These calculated values have been blurred a little, so none is exact.

The table lists the approximate HSE metastable E_CBM - E(+6/+5) for the (C(O) + Cu(i)) complex in monoclinic hafnium oxide (remark: C_O–Cu_i(+5) may not be converged; a level of C_O–Cu_i may be missing) as 4.9 eV.
Within approximate HSE, the metastable E_CBM - E(+2/+1) for Mg on Hf's site next to N on O's site in HfO2 (Pca21) comes to about 3.89 eV.
For the (Cl(S) + Cl(S)) complex in zinc-blende ZnS, approximate HSE gives the metastable E_CBM - E(+2/+1) as -0.16 eV.
Approximate HSE predicts the metastable E_CBM - E(+1/0) for the (Ge(Si) + H(i)) complex in diamond cubic silicon (Fd-3m, No. 227) to be about 0.3 eV.
Here the metastable E_CBM - E(+2/+1) for the (N(O) + Ta(Hf)) complex in monoclinic HZO (HfZrO4) (Pc, No. 7, chemically ordered alloy) is given by approximate HSE as 3.75 eV.
Turning to the (C(O) + C(O)) complex in orthorhombic hafnium oxide (HfO2) (Pca21, No. 29) (remark: a level of C_O–C_O may be missing), the approximate HSE metastable E_CBM - E(-2/-3) amounts to about -0.09 eV.
